Estimates, from a fitted model

For each compound: ML-estimated polycrystalline bulk modulus [gigapascals]; ML-estimated Debye temperature [K]; ML-estimated enthalpy of formation from the elements [eV/atom]; ML-estimated Youngs modulus [GPa]
Cs2PHO4 is 26.9, 200, -2.3, 28.0
CuSeBiBr is 33.5, 150, -0.43, 32.6
KNi2P2 (I4/mmm, #139) is 45.4, 280, -0.58, 67
Ca4Si2H2O9 is 77, 530, -3.0, 111
Ga7S10 is 47.2, 310, -1.1, 64
CoAg2 (P6_222, #180) is 114, 250, 0.22, 102
SrLiF3 is 79, 470, -3.8, 111
Nb2S5 is 46.4, 290, -1.0, 73
Ni7N3 is 208, 420, 0.02, 185
SrAl2(GeO4)2 is 79, 430, -2.8, 94
Ni0.9V2.1S4 is 94, 390, -1.0, 120
FeZn is 119, 370, -0.04, 140
La4H3C3I6O18 is 45.4, 230, -1.9, 47.9
Rh0.33Pt0.67 is 276, 310, 0.01, 246
Ca2Ge2PbO8 (C2/c, #15) is 101, 370, -2.2, 102
Al0.8Pt6.32Au0.704Sn0.176 is 252, 230, -0.29, 173
Rb2Nd2Gd2O7 is 87, 320, -3.2, 113
Si3Sb4 is 41.5, 230, 0.06, 54
Ag2Mg2Be3F12 (P2_13, #198) is 66, 400, -3.1, 74
BaSm2Ga2O7 is 142, 450, -3.1, 185
Mn2Se3O8 (C2/c, #15) is 41.0, 290, -1.3, 51
Eu0.46Ba0.54 is 10.4, 110, -0.09, 15.7
Ba4As2O9 is 70, 320, -2.7, 84
CsMoO4 is 21.0, 180, -2.1, 22.9